# Predictions of a model fitted to DFT

ML-DFT (r2SCAN) predicts that PtSi (Pm-3m) has a room-temperature resistivity of 39.4 μΩ-cm.
ML-DFT (r2SCAN) predicts that FeRh4Ga5 (P4/mmm) has a room-temperature resistivity of 14.3 μΩ-cm.
ML-DFT (PBEsol) gives Ta6Ni9Pd5 (Pmmm) a room-temperature resistivity of 39.9 μΩ-cm.
ML-PBEsol+SOC gives Th3B2C3 (Cmmm) a room-temperature resistivity of 41.5 μΩ-cm.
ML-DFT (r2SCAN) predicts that Hf6Ti2O3 (Fd-3m) has a room-temperature resistivity of 144 μΩ-cm.
ML-DFT (PBEsol) predicts that SCu (R-3m) has a room-temperature resistivity of 28.9 μΩ-cm.
ML-PBEsol+SOC gives SrCa7Y16Cu48 (P6/mmm) a room-temperature resistivity of 33.7 μΩ-cm.
ML-DFT (r2SCAN) gives CaPd2Ge2 (I4/mmm) a room-temperature resistivity of 22.5 μΩ-cm.